# Predictions of a model fitted to DFT for possibly hypothetical materials (not simulated directly)

[an ML model of a dielectric-dependent hybrid + SOC] BiInO₃/SrTiO₃ heterojunction on BaTiO₃(001) (remark: this method failed a lab check): ΔEc (SrTiO₃ relative to BiInO₃) = -0.65 eV
[an ML model of a dielectric-dependent hybrid + SOC] CaTi0.75Ge0.25O3/PbTiO3 on PbTiO3(001) (remark: this method failed a lab check): ΔEc (PbTiO₃ relative to CaTi₀.₇₅Ge₀.₂₅O₃) = -0.34 eV
[an ML model of a dielectric-dependent hybrid + SOC] KTaO₃/Bi₀.₅Y₀.₅ScO₃ heterojunction on SrTiO₃(001) (remark: this method failed a lab check): ΔEc (Y₀.₅Bi₀.₅ScO₃ relative to KTaO₃) = 1.51 eV
[an ML model of a dielectric-dependent hybrid + SOC] Ca₀.₅Pb₀.₅Zr₀.₂₅Ti₀.₇₅O₃/CaSnO₃ heterojunction on LaAl₀.₅Sc₀.₅O₃(001) (remark: this method failed a lab check): ΔEc (CaSnO₃ relative to Ca₀.₅Pb₀.₅Zr₀.₂₅Ti₀.₇₅O₃) = 0.57 eV
[an ML model of a dielectric-dependent hybrid + SOC] β-Ga₁.₇₅In₀.₂₅O₃/β-Al₀.₂₅In₀.₅Ga₁.₂₅O₃ heterojunction on β-Al₁.₂₅In₀.₅Ga₀.₂₅O₃(010) (remark: this method failed a lab check): ΔEc (β-Al₀.₂₅In₀.₅Ga₁.₂₅O₃ relative to β-In₀.₂₅Ga₁.₇₅O₃) = -0.05 eV
[an ML model of a dielectric-dependent hybrid + SOC] Ba₀.₅Ca₀.₅Hf₀.₂₅Sn₀.₇₅O₃/KTaO₃ heterojunction on SrZr₀.₅Sn₀.₅O₃(001) (remark: this method failed a lab check): ΔEc (KTaO₃ relative to Ba₀.₅Ca₀.₅Hf₀.₂₅Sn₀.₇₅O₃) = -0.83 eV
[an ML model of a dielectric-dependent hybrid + SOC] KNbO₃/SrHfO₃ heterojunction on LaAlO₃(001) (remark: this method failed a lab check): ΔEc (SrHfO₃ relative to KNbO₃) = 3.05 eV
[an ML model of a dielectric-dependent hybrid + SOC] β-Al₁.₂₅In₀.₂₅Ga₀.₅O₃/β-In₀.₅Al₁.₅O₃ heterojunction on β-Al₁.₂₅In₀.₅Ga₀.₂₅O₃(2̄01) (remark: this method failed a lab check): ΔEc (β-Al₁.₅In₀.₅O₃ relative to β-Al₁.₂₅In₀.₂₅Ga₀.₅O₃) = 0.28 eV
[an ML model of a dielectric-dependent hybrid + SOC] PbHfO3/Ba0.5Ca0.5ZrO3 on KNbO3(001) (remark: this method failed a lab check): ΔEc (Ba₀.₅Ca₀.₅ZrO₃ relative to PbHfO₃) = 1.39 eV
[an ML model of a dielectric-dependent hybrid + SOC] β-Al₀.₂₅In₀.₂₅Ga₁.₅O₃/β-In₀.₅Al₀.₅GaO₃ heterojunction on β-Al₁.₅In₀.₂₅Ga₀.₂₅O₃(001) (remark: this method failed a lab check): ΔEc (β-Al₀.₅In₀.₅GaO₃ relative to β-Al₀.₂₅In₀.₂₅Ga₁.₅O₃) = -0.07 eV
[an ML model of a dielectric-dependent hybrid + SOC] PbZr0.25Sn0.75O3/K0.5Na0.5TaO3 on LaScO3(001) (remark: this method failed a lab check): ΔEc (K₀.₅Na₀.₅TaO₃ relative to PbZr₀.₂₅Sn₀.₇₅O₃) = -0.32 eV
[an ML model of a dielectric-dependent hybrid + SOC] NaSbO₃/BaTiO₃ heterojunction on NaTa₀.₇₅Sb₀.₂₅O₃(001) (remark: this method failed a lab check): ΔEc (BaTiO₃ relative to NaSbO₃) = 0.84 eV
[an ML model of a dielectric-dependent hybrid + SOC] β-Ga₁.₅Al₀.₅O₃/β-Al₀.₇₅In₀.₅Ga₀.₇₅O₃ heterojunction on β-Al₀.₅Ga₁.₅O₃(2̄01) (remark: this method failed a lab check): ΔEc (β-Al₀.₇₅In₀.₅Ga₀.₇₅O₃ relative to β-Al₀.₅Ga₁.₅O₃) = -0.21 eV
[an ML model of a dielectric-dependent hybrid + SOC] AgTaO₃/Sr₀.₅Ba₀.₅TiO₃ heterojunction on Ba₀.₅Pb₀.₅TiO₃(001) (remark: this method failed a lab check): ΔEc (Ba₀.₅Sr₀.₅TiO₃ relative to AgTaO₃) = -0.25 eV
[an ML model of a dielectric-dependent hybrid + SOC] NaTa0.25Nb0.75O3/LaAl0.5Sc0.5O3 on SrGeO3(001) (remark: this method failed a lab check): ΔEc (LaAl₀.₅Sc₀.₅O₃ relative to NaTa₀.₂₅Nb₀.₇₅O₃) = 2.80 eV
[an ML model of a dielectric-dependent hybrid + SOC] PbGe₀.₅Ti₀.₅O₃/AgNbO₃ heterojunction on LaAl₀.₅Ga₀.₅O₃(001) (remark: this method failed a lab check): ΔEc (AgNbO₃ relative to PbTi₀.₅Ge₀.₅O₃) = -1.17 eV